Learned estimates of DFT results (not first-principles results)

We ran ML-r2SCAN + SOC on tin tantalum fluoride (SnTaF<sub>7</sub>) (Pa-3) and found that its magnitude of the conduction-band spin splitting is 0 meV.

We ran ML-r2SCAN+rVV10 on hexagonal HfB<sub>2</sub>(0001) deposited on TiSi<sub>2</sub>(111) [Fddd], lattice match 2 and found that its work function difference (film minus the substrate) is 0.5 eV.

When rubidium scandium fluoride (Rb<sub>3</sub>ScF<sub>6</sub>) (R-3) is calculated with ML-r2SCAN meta-GGA, the energy separation ΔE to the next valence band is 0.00 eV.

We ran ML-HSE06 hybrid DFT on Ba<sub>2</sub>Be<sub>2</sub>Zn<sub>2</sub>Se<sub>3</sub>O<sub>3</sub> (Pnnm) and found that its electronic polarizability volume is 28 Å³ per formula unit.